Approximate values from a learned model for known or invented materials (not simulated directly).

| formula | space group | functional | remark | ω$_{max}$(Γ) [1/cm] |
|---|---|---|---|---|
| NiSnGe | F$\bar{4}$3m, no. 216 | ML-r2SCAN | without LO-TO splitting | 198 |